Note: every value here is a machine-learned estimate of the named method's result; none was calculated or measured. Some random noise has been added.

Property: pair binding strength (energy by which the neutral pair lies below its separate neutral constituents); system: Re substituting for Ge paired with the vanadium-on-Si substitution at nearest-neighbour distance in SiGe, ordered as zinc blende (the real alloy is random); estimated HSE06 value: about 2.0 eV.
For the pair binding energy of one H atom in place of a host Si atom directly beside Al at an interstitial site in SiGe (remark: all defects neutral), estimated HSE06 yields about 4.4 eV.
Applied to a single Ca atom replacing Si with Co substituting for Si as its nearest neighbour in SiGe, ordered as zinc blende (the real alloy is random), estimated HSE06 gives the pair stabilization energy (energy saved by combining two neutral defects into a neutral complex) as 1.0 eV.
Note that the estimated HSE06 neutral binding energy (referenced to the two isolated neutral defects, positive if pairing is favoured) for germanium containing substitutional La on the Ge site and Fe at a site normally held by Ge as nearest neighbours is 1.8 eV.
Result for Li at an interstitial site in the first coordination shell of Mn on a host lattice site in Ge (Fd-3m), estimated HSE06 level, binding energy (neutral pair relative to its separate neutral parts, positive if bound): 1.7 eV.
With estimated HSE06, the neutral-pair binding energy (positive when the pair is more stable than its separate neutral parts) for the 1NN complex of substitutional Cd on the Ge site with a single Ge vacancy in SiGe, ordered as zinc blende (the real alloy is random) is 2.2 eV.
